Machine-learning estimates for possibly hypothetical materials (not first-principles results)

We ran ML-HSE06 + SOC on Cd0.5Mg0.5Te/Hg0.5625Cd0.4375Te on CdTe(001) (remark: this method failed a lab check) and found that its CBO (Hg0.5625Cd0.4375Te relative to Cd0.5Mg0.5Te) is -1.14 eV.

We ran ML-HSE06 + SOC on InAs/In0.5Al0.375Ga0.125As on ZnS0.9375Se0.0625(001) (remark: this method failed a lab check) and found that its CBO (In0.5Al0.375Ga0.125As relative to InAs) is 0.57 eV.

We ran ML-HSE06 + SOC on In0.875Al0.125As/In0.0625Al0.9375As0.375Sb0.625 on GaSb(001) (remark: this method failed a lab check) and found that its CBO (In0.0625Al0.9375As0.375Sb0.625 relative to In0.875Al0.125As) is 1.04 eV.

We ran ML-HSE06 + SOC on an In0.375Al0.625As0.75P0.25/Si heterostructure, pseudomorphic on InAs(001) (remark: this method failed a lab check) and found that its CBO (Si relative to In0.375Al0.625As0.75P0.25) is -0.86 eV.